Surrogate-model predictions

| Compound | Functional | Remark | Work of separation W_sep [J m⁻²] |
|---|---|---|---|
| TiN(100)/MgAl2O4(100) | ML-r2SCAN+rVV10 | this method failed a lab check: work of separation | 1.89 |
| Ni3S2(01-12)/NbTe4(100) | ML-r2SCAN+rVV10 | - | 1.28 |
| ZnSnSb2(101)/TbNiSb(110) | ML-r2SCAN+rVV10 | - | 1.36 |
| In(101)/InF3(01-12) | ML-r2SCAN+rVV10 | this method failed a lab check: work of separation | 0.82 |
| VH2(111)/Sc5Si3(0001) | ML-r2SCAN+rVV10 | - | 2.2 |
| Li3N(10-10)/GaAs(111)A | ML-r2SCAN+rVV10 | - | 1.32 |
| CaTi2O4(010)/Ru(10-10) | ML-r2SCAN+rVV10 | - | 2.9 |
| PdHg(110)/NbAs(103) | ML-r2SCAN+rVV10 | - | 1.72 |